Estimates for ideal, clean interfaces

Pm-3m PrB6(111) on Fm-3m Au(111) was studied in estimated r²SCAN+rVV10, where its work of separation W_sep equals 1.88 J/m2. a film of Fd3̄m HfMo₂(100) on C2/m NbSb₂(201̄) was studied in estimated r²SCAN+rVV10, where its work of separation W_sep equals 3.12 J/m2. Within estimated r²SCAN+rVV10, a film of R3̄ CaPtF₆(011̄2) on P3₁21 GaPO₄(101̄0) is found to have a work of separation W_sep of 0.7 J/m2. a film of P6̄m2 WC(112̄0) on Im3̄m W(110) was studied in estimated r²SCAN+rVV10, where its work of separation W_sep equals 5.56 J/m2. Within estimated r²SCAN+rVV10, a film of Fm3̄m K₂S(111) on Fm3̄m CaF₂(111) is found to have a work of separation W_sep of 0.21 J/m2. a film of Fm3̄m Rh(111) on Pm3̄m RuAl(100) was studied in estimated r²SCAN+rVV10, where its work of separation W_sep equals 4.96 J/m2. a film of Fm3̄m NdSe(100) on Fm3̄m Cu(111) was studied in estimated r²SCAN+rVV10, where its work of separation W_sep equals 1.68 J/m2. a film of Pm3̄m YAg(110) on Pm3̄n Mo₃Ge(100) was studied in estimated r²SCAN+rVV10, where its work of separation W_sep equals 2.97 J/m2. Within estimated r²SCAN+rVV10, a film of Cmcm LaRh(001) on Immm RbO(001) (remark: this method failed a lab check: work of separation) is found to have a work of separation W_sep of 0.32 J/m2. Fm-3m Co(110) on Pnma FeB(001) was studied in estimated r²SCAN+rVV10, where its work of separation W_sep equals 4.22 J/m2. Within estimated r²SCAN+rVV10, P212121 BaSiO3(001) on R-3m MgB9N(0001) is found to have a work of separation W_sep of 1.26 J/m2. a film of P3̄m1 NiTe₂(0001) on P6₃/mmc Zr(101̄1) was studied in estimated r²SCAN+rVV10, where its work of separation W_sep equals 2.59 J/m2. a film of Pm3̄n V₃Sb(100) on P4/mmm K₂PdCl₄(001) was studied in estimated r²SCAN+rVV10 (remark: this method failed a lab check: work of separation), where its work of separation W_sep equals 1.72 J/m2. a film of Cmcm TaB(111) on I4/mmm In(101) was studied in estimated r²SCAN+rVV10, where its work of separation W_sep equals 2.34 J/m2. Within estimated r²SCAN+rVV10, Pm-3m YbIn(111) on Im-3m K(110) is found to have a work of separation W_sep of 1.01 J/m2. P-421c Pd4Se(100) on P-31m BaSb2O6(10-12) was studied in estimated r²SCAN+rVV10 (remark: this method failed a lab check: work of separation), where its work of separation W_sep equals 1.63 J/m2. a film of P6₃/mmc Ru(0001) on F4̄3m BeTe(111)A was studied in estimated r²SCAN+rVV10 (remark: this method failed a lab check: work of separation), where its work of separation W_sep equals 2.23 J/m2. a film of Pn3̄m SiC₂N₄(110) on I4₁/amd ZrSiO₄(100) was studied in estimated r²SCAN+rVV10, where its work of separation W_sep equals 0.49 J/m2. Within estimated r²SCAN+rVV10, a film of Fd3̄m LiGa(110) on I4̄ ZnIn₂Te₄(100) (remark: this method failed a lab check: work of separation) is found to have a work of separation W_sep of 0.9 J/m2. Within estimated r²SCAN+rVV10, a film of Pnma ZrGe(110) on P4̄m2 InGaP₂(112) [zincblende (110)] (remark: this method failed a lab check: work of separation) is found to have a work of separation W_sep of 1.69 J/m2. the TiSi-terminated Ti₅Si₃(101̄1) (Mn5Si3 type)–Ir(111) interface was studied in estimated r²SCAN+rVV10 (remark: this method has passed no lab check, and failed one on pairs that react), where its work of separation W_sep equals 5.17 J/m2. a film of R3̄m TlSbTe₂(011̄2) on Pmn2₁ Ag₃PSe₄(010) was studied in estimated r²SCAN+rVV10, where its work of separation W_sep equals 0.4 J/m2. a film of Pm3̄m RuAl(100) on Pm3̄m YbHg(111) was studied in estimated r²SCAN+rVV10, where its work of separation W_sep equals 3.1 J/m2. P4/mmm FePt(101) on I4/mcm Ta5Si3(110) was studied in estimated r²SCAN+rVV10, where its work of separation W_sep equals 4.17 J/m2. a film of R3̄ CaSnF₆(011̄2) on Fd3̄m ZnAl₂O₄(111) was studied in estimated r²SCAN+rVV10, where its work of separation W_sep equals 2.11 J/m2. Within estimated r²SCAN+rVV10, Pnma ZrPtGe(001) on I222 Ag2BaSnS4(010) (remark: this method failed a lab check: work of separation) is found to have a work of separation W_sep of 1.79 J/m2. Within estimated r²SCAN+rVV10, a film of Cmcm BaPd(010) on Fm3̄m CsH(100) (remark: this method failed a lab check: work of separation) is found to have a work of separation W_sep of 0.6 J/m2. Within estimated r²SCAN+rVV10, a film of P4/nmm HfSiS(001) on I4̄3m Pd₁₆S₇(110) is found to have a work of separation W_sep of 1.43 J/m2. Within estimated r²SCAN+rVV10, a film of Im3̄m Ta(100) on C2/m Pt₃Si(111̄) is found to have a work of separation W_sep of 4.85 J/m2. Within estimated r²SCAN+rVV10, the PdCoO₂(011̄2) (delafossite type)–Ti(0001) interface (remark: this method has passed no lab check, and failed one on pairs that react) is found to have a work of separation W_sep of 4.93 J/m2. Within estimated r²SCAN+rVV10, a film of Pm3̄m FeNi₃(100) on P4/nmm LaOCl(001) (remark: this method failed a lab check: work of separation) is found to have a work of separation W_sep of 0.82 J/m2. Within estimated r²SCAN+rVV10, Pnma PtSi(011) on Pbam Ti9Se2(010) is found to have a work of separation W_sep of 2.27 J/m2.